{"compound": "strontium scandium oxide (Sr2Sc2O5)", "space_group": "Pnma", "system": "300 K", "method": "ML-r2SCAN", "lattice contribution to thermal conductivity in the isotopically pure limit [W/m-K]": 4}
{"compound": "titanium iron bismuth oxide (Ti3Fe3Bi7O21)", "space_group": "P21/c", "system": "300 K", "method": "ML-r2SCAN", "lattice contribution to thermal conductivity in the isotopically pure limit [W/m-K]": 1.5}
{"compound": "As1 Mg1 P1 Si1", "space_group": "I212121", "method": "ML-r2SCAN", "mean κ_lat at room temperature with no phonon–isotope scattering (r2SCAN phonon BTE) [W/m-K]": 18}
{"compound": "Al1 P1 Se1 Zn1", "space_group": "Pmn21", "system": "temperature: 300", "method": "ML-r2SCAN", "mean κ_lat at room temperature with no phonon–isotope scattering (r2SCAN phonon BTE) [W/m-K]": 18}
{"compound": "LiBeAs", "space_group": "P4/nmm", "method": "ML-r2SCAN", "mean κ_lat at room temperature with no phonon–isotope scattering (r2SCAN phonon BTE) [W/m-K]": 8}
{"compound": "Mg11BeZn3O15", "space_group": "Cmc21", "method": "ML-r2SCAN", "mean κ_lat at room temperature with no phonon–isotope scattering (r2SCAN phonon BTE) [W/m-K]": 19}
{"compound": "calcium tin sulfide (Ca3SnS4)", "space_group": "P4/mmm", "method": "ML-r2SCAN+rVV10", "mean κ_lat at room temperature with no phonon–isotope scattering (r2SCAN phonon BTE) [W/m-K]": 4}
{"compound": "Mn2 Ni3 O15 Si2 Zn3", "space_group": "Cmcm", "system": "300 K", "method": "ML-r2SCAN+U", "lattice contribution to thermal conductivity in the isotopically pure limit [W/m-K]": 6}
{"compound": "Ba2MgHfSe5", "space_group": "P-1", "method": "ML-r2SCAN", "mean κ_lat at room temperature with no phonon–isotope scattering (r2SCAN phonon BTE) [W/m-K]": 1.0}
{"compound": "Bi5 Cs4 P6 Sb6", "space_group": "R3", "method": "ML-r2SCAN", "mean κ_lat at room temperature with no phonon–isotope scattering (r2SCAN phonon BTE) [W/m-K]": 0.25}
{"compound": "lithium aluminum sulfide (LiAlS2)", "space_group": "Pna21", "system": "300 K", "method": "ML-r2SCAN", "lattice contribution to thermal conductivity in the isotopically pure limit [W/m-K]": 15}
{"compound": "B1 O5 Si1 Sm1", "space_group": "P31", "method": "ML-r2SCAN", "mean κ_lat at room temperature with no phonon–isotope scattering (r2SCAN phonon BTE) [W/m-K]": 4}
{"compound": "Al3 Bi1 K1 Ra2 Sb7 Si2", "space_group": "P-3m1", "system": "temperature: 300", "method": "ML-r2SCAN", "mean κ_lat at room temperature with no phonon–isotope scattering (r2SCAN phonon BTE) [W/m-K]": 1.9}
{"compound": "Na3BiTe3As4S6", "space_group": "Pc", "system": "temperature: 300", "method": "ML-r2SCAN+rVV10", "mean κ_lat at room temperature with no phonon–isotope scattering (r2SCAN phonon BTE) [W/m-K]": 0.5}
{"compound": "zinc cesium sulfide (ZnCs2S4)", "space_group": "R3m", "method": "ML-r2SCAN+rVV10", "mean κ_lat at room temperature with no phonon–isotope scattering (r2SCAN phonon BTE) [W/m-K]": 0.7}
{"compound": "TlAcGeS4", "space_group": "P21/m", "system": "at 300 K", "method": "ML-r2SCAN+rVV10", "lattice contribution to thermal conductivity in the isotopically pure limit [W/m-K]": 0.7}